ML-r2SCAN+rVV10 predicts that a-Ti₀.₅₂W₀.₄₈Ox (remark: a learned potential made the glass) has a formation energy of -2.70 eV/atom.
ML-DFT-r2SCAN gives amorphous Co₀.₈₈B₀.₀₈Zr₀.₀₄ alloy (remark: a learned potential made the glass) a formation energy of 0.06 eV/atom.
ML-r2SCAN+rVV10 gives a-Al₀.₄La₀.₃₄Si₀.₂Mg₀.₀₆Ox (remark: a learned potential made the glass) a formation energy of -3.38 eV/atom.
ML-r2SCAN+rVV10 predicts that amorphous Te83Pb17 oxide (remark: a learned potential made the glass) has a formation energy of -1.12 eV/atom.
ML-r2SCAN+rVV10 gives a-Te₀.₅Ge₀.₃₈Se₀.₁₂ (remark: a learned potential made the glass) a formation energy of 0.02 eV/atom.
ML-r2SCAN+rVV10 gives a-Ti₀.₆₃Se₀.₂₂Te₀.₁₅ (remark: a learned potential made the glass) a formation energy of -0.70 eV/atom.
ML-DFT-r2SCAN gives amorphous Ga54B46 (remark: a learned potential made the glass) a formation energy of 0.19 eV/atom.
ML-r2SCAN+rVV10 gives a-Bi₀.₆₇Ba₀.₃₃Ox (remark: a learned potential made the glass) a formation energy of -1.76 eV/atom.
ML-r2SCAN+rVV10 predicts that a-Ge₀.₄₈Te₀.₃₁Ga₀.₂₁ (remark: a learned potential made the glass) has a formation energy of -0.01 eV/atom.
ML-r2SCAN+rVV10 predicts that amorphous silicon lanthanum oxynitride (Si₀.₈₆La₀.₁₄O₁.₀₂₆N₀.₆₀₃) (remark: a learned potential made the glass) has a formation energy of -2.31 eV/atom.
ML-r2SCAN+rVV10 predicts that a-Ge₀.₃₈Hf₀.₃₄Zn₀.₂₈Ox (remark: a learned potential made the glass) has a formation energy of -2.43 eV/atom.
ML-r2SCAN+rVV10 gives Si-H-C glass (35 at.% H and 7 at.% C, balance Si, 2.215 g/cm3) (remark: a learned potential made the glass) a formation energy of 0.19 eV/atom.
ML-r2SCAN+rVV10 predicts that amorphous B51N41H8 at 3.420 g/cm³ (remark: a learned potential made the glass) has a formation energy of -0.56 eV/atom.
ML-r2SCAN+rVV10 gives a-Sb₀.₃₈S₀.₃₃As₀.₂₉ (remark: a learned potential made the glass) a formation energy of -0.03 eV/atom.
ML-r2SCAN+rVV10 gives amorphous silicon lanthanum oxynitride (Si₀.₈₁La₀.₁₉O₀.₉₁₃N₀.₆₆₁) (remark: a learned potential made the glass) a formation energy of -2.27 eV/atom.
ML-r2SCAN+rVV10 gives a-Al₀.₈₈Nb₀.₁₂Ox (remark: a learned potential made the glass) a formation energy of -3.17 eV/atom.
ML-DFT-r2SCAN gives amorphous Fe₀.₇₉P₀.₁₅B₀.₀₆ alloy (remark: a learned potential made the glass) a formation energy of -0.07 eV/atom.
ML-DFT-r2SCAN gives amorphous Hf₀.₆₈Si₀.₃₂ alloy (remark: a learned potential made the glass) a formation energy of -0.45 eV/atom.
ML-r2SCAN+rVV10 predicts that amorphous Zr85Ba15 oxide (remark: a learned potential made the glass) has a formation energy of -3.63 eV/atom.
ML-r2SCAN+rVV10 gives a-Si₀.₉₆Ba₀.₀₄Ox (remark: a learned potential made the glass) a formation energy of -3.00 eV/atom.
ML-r2SCAN+rVV10 predicts that amorphous Al52Si24Hf19Zr5 oxynitride with 42% N (remark: a learned potential made the glass) has a formation energy of -2.41 eV/atom.
ML-r2SCAN+rVV10 gives a-Se₀.₆₆Si₀.₂₇As₀.₀₇ (remark: a learned potential made the glass) a formation energy of -0.33 eV/atom.
ML-r2SCAN+rVV10 gives a-Si₀.₅₆Ti₀.₁₈B₀.₁₄Hf₀.₁₂Ox (remark: a learned potential made the glass) a formation energy of -3.05 eV/atom.
ML-r2SCAN+rVV10 gives a-Zr₀.₄₆La₀.₂₉Al₀.₂₅Ox (remark: a learned potential made the glass) a formation energy of -3.61 eV/atom.